Approximate values from a learned model for materials that may not exist.

ML-r2SCAN+D3 run on amorphous Te-Sb-S (21 at.% Sb and 17 at.% S, balance Te) (remark: a learned potential made the glass) finished: estimated electronic gap not counting tail states = 0.94 eV
ML-r2SCAN+D3 run on amorphous As-Te-Se-Sb (34 at.% Te, 26 at.% Se and 6 at.% Sb, balance As) (remark: a learned potential made the glass) finished: estimated electronic gap not counting tail states = 1.21 eV